Q: What does ML-HSE give for SnTa2S6 (space group #8)?
A: The predicted smallest direct band-gap energy E_g,dir is 1.23 eV.

Q: What does ML-HSE give for C14H15FePO2 (space group P21)?
A: The predicted smallest direct band-gap energy E_g,dir is 4.69 eV.

Task: estimate the ML-r²SCAN+U result for RbPrCoO3 (space group #63) (remark: 4f levels left out).
Answer: predicted smallest direct band-gap energy E_g,dir 2.57 eV

Task: estimate the ML-HSEsol result for KNaCaBr2Cl2 (space group #65).
Answer: predicted smallest direct band-gap energy E_g,dir 5.98 eV